Learned estimates of DFT results for possibly hypothetical materials (not simulated directly):

| Compound | Space group | Case | Method | Site-exchange energy for two neighboring atoms [eV] |
|---|---|---|---|---|
| ZrAl2Si | I-4m2 | Al and Zr on each other's sites, charge: 0 | ML-r2SCAN | 2.84 |
| La6WO12 | R-3 | W and La on each other's sites, charge: 0 | ML-r2SCAN | 2.85 |
| SnSe2 | C2 | Sn and Se on each other's sites, charge: 0 | ML-r²SCAN+rVV10 | 2.52 |
| Ag2RhF6 | P42/mnm | Ag and Rh on each other's sites, charge: 0 | ML-r2SCAN | 1.18 |
| Ag6Te10Pd9 | F-43m | Te and Pd on each other's sites, charge: 0 | ML-r2SCAN | 1.65 |
| monoclinic Pt3Si | - | Pt and Si on each other's sites, charge: 0 | ML-r2SCAN | 2.08 |
| MgCdSe2 | I-42d | Cd and Mg on each other's sites, charge: 0 | ML-r²SCAN+rVV10 | 0.06 |
| LiBaLuS3 | C2/m | Lu and Li on each other's sites, charge: 0 | ML-r2SCAN | 1.09 |
| Rh2Pb | Pnma | Rh and Pb on each other's sites, charge: 0 | ML-r2SCAN | 1.66 |
| CaMgSe2 | P-4m2 | Ca and Mg on each other's sites, charge: 0 | ML-r²SCAN+rVV10 | 0.21 |
| Mn3Ru | Pm-3n | Ru and Mn on each other's sites, charge: 0 | ML-r2SCAN | 0.28 |
| RbZr3Te2 | P4/nmm | Rb and Te on each other's sites, charge: 0 | ML-r2SCAN | 2.82 |
| HfZr4N4 | I4/m | Zr and Hf on each other's sites, charge: 0 | ML-r2SCAN | 0.09 |
| YScO3 | Pnma | Y and Sc on each other's sites, charge: 0 | ML-r2SCAN | 1.47 |
| MnNi4Zn3 | I4/mmm | Mn and Ni on each other's sites, charge: 0 | ML-r2SCAN | 0.36 |
| LaCu2Ge2 | I4/mmm | Cu and Ge on each other's sites, charge: 0 | ML-r2SCAN | 1.38 |
| YZnInS4 | Imma | In and Y on each other's sites, charge: 0 | ML-r2SCAN | -0.27 |
| CuAl2 | I4/mcm | Cu and Al on each other's sites, charge: 0 | ML-r2SCAN | 1.03 |
| YNi | Pnma | Ni and Y on each other's sites, charge: 0 | ML-r2SCAN | 4.33 |
| YGa3O6 | C2/c | Ga and Y on each other's sites, charge: 0 | ML-r2SCAN | 1.95 |
| CoMn2O4 | C2/m | Co and Mn on each other's sites, charge: 0 | ML-r2SCAN | 0.23 |
| Ga2Mo3O12 | Pbcn | Ga and Mo on each other's sites, charge: 0 | ML-r2SCAN | 4.46 |
| W7MoSe16 | P-6m2 | Mo and W on each other's sites, charge: 0 | ML-r²SCAN+rVV10 | -0.02 |
| MgCu2 | Fd-3m | Cu and Mg on each other's sites, charge: 0 | ML-r2SCAN | 1.15 |